Estimates, from a fitted model

For each compound: ML-estimated band gap [electron volts]; ML-estimated total thermal conductivity [W/m·K]
KBi3(ClO2)2: 3.18, 1.0
Sr2SmVO6 (space group P2_1/c, no. 14): 2.77, 1.9
AgIn0.25Al0.75O2: 2.88, 5.3
Zn0.1SiMn0.9P2: 1.53, 8
Cu5Rh0.09B2.91O9F: 2.28, 3.5
V0.9P0.1O2: 1.09, 2.6
In0.9Cu1.1Se2.05: 1.03, 4.7
CrTeC4H10O2: 2.65, 2.0